Machine-learning estimates, not calculations

formula, method, remark, work of separation [J m-2]
chromium tetraboride (001) [Pnnm] on top of TlAgTe(100) [Pnma], estimated r2SCAN+rVV10, this method failed a lab check: work of separation, 1.3